According to ML-r²SCAN+U+rVV10, monoclinic Li22Mg5Mn2O18 in P21/m has a predicted band-gap energy of 3.10 eV.

According to ML-r2SCAN, La3Au on amorphous HfO2 with 4.5 O/nm² between them (remark: a learned potential made the glass; this method failed a lab check) has an effective work function of the metal on the dielectric of 3.33 eV.

At the ML-r2SCAN level, orthorhombic La3Cu4Sb4 in Immm shows a free-carrier plasma frequency of 2.76 eV.

According to ML-r2SCAN, hexagonal YAgIn in P-6m2 has a predicted band-gap energy of 0.00 eV.

At the ML-r2SCAN level, an isolated Rh impurity in hexagonal Hf in P6/mmm shows an impurity solution energy relative to its pure element of -0.27 eV.

At the ML-r2SCAN level, amorphous Ga48Si39La13 oxynitride with 12% N (remark: a learned potential made the glass) shows a per-atom formation energy of -2.55 eV/atom.

At the ML-r²SCAN+rVV10 with HSE06 band edges level, Fddd RuAl2(111) on C2/c BeP2(11-1) shows a VBO (RuAl2 relative to BeP2) of 1.07 eV.

According to ML-r²SCAN+rVV10, monoclinic SrMg2Ga2N4 in Cm (remark: without LO-TO splitting) has a top zone-centre optical mode of 719 1/cm.

At the ML-r²SCAN+D3 level, glassy As41Ga25Se34 (remark: a learned potential made the glass) shows a predicted band gap Eg excluding band-tail states of 1.64 eV.

According to ML-r²SCAN+rVV10 with HSE06 band edges, cubic BAs (111)A/trigonal Li2CeN2 (0001) has a VBO (BAs relative to Li2CeN2) of 1.83 eV.

According to ML-r²SCAN+rVV10, glassy Si0.57Zr0.21Ta0.14P0.08O2.11 (remark: a learned potential made the glass) has an elastic modulus of 68 GPa.

At the ML-r²SCAN+rVV10 with HSE06 band edges level, CuPd(110) on CaO(001) (rock salt structure) shows an n-type barrier height of 3.01 eV.

According to ML-r2SCAN, Al2SF4 in P42/n has an effective mass of a hole (m*h) of 2.44 m_e.

At the ML-r²SCAN+rVV10 level, trigonal CaI2 (0001)/zinc-blende ZnTe (111)B, fit 2 (remark: this method failed a lab check) shows a W_sep of 0.20 J/m².

According to ML-r2SCAN, orthorhombic YRhSe3 in Cmcm has a formation energy per atom of -1.30 eV/atom.

According to ML-r2SCAN, La2Ru3TlSi4 in P-4m2 has a free-carrier plasma frequency of 3.43 eV.

At the ML-r²SCAN+rVV10 level, zircon-type CaCrO4 (100)/rhombohedral KNdTe2 (10-14) (remark: this method failed a lab check) shows a W_sep of 0.58 J/m².

At the ML-PBEsol level, tetragonal TlSr5Te4 in I4/m shows an electron-phonon resistivity at 300 K of 82 μΩ·cm.

At the ML-r²SCAN with HSE06 band edges level, a CoSi2 contact on β-Ga2O3 (010) (remark: this method failed a lab check) shows an n-type barrier height of 0.39 eV.

At the ML-HSE06 level, a F antisite on the Ga site in orthorhombic GaCl2F in Ama2 (remark: further charges may be stable) shows an ε(+1/0) − Ev of 1.41 eV.

At the ML-r²SCAN+rVV10 level, TiO2 (110) (P42/mnm)/hexagonal Ti (0001) (remark: this method failed a lab check) shows a W_sep of 3.51 J/m².

According to ML-r2SCAN, the (0001) surface plane of hexagonal La5RuSn3 in P63/mcm has an electron work function of 2.56 eV.

According to ML-r2SCAN, the (010) surface plane of orthorhombic VPd2Os in Cmcm has an electron work function of 4.65 eV.

At the ML-r²SCAN+rVV10 level, glassy La0.61Y0.19Hf0.12Zr0.08O1.6 (remark: a learned potential made the glass) shows an energy of formation ΔEf of -3.74 eV/atom.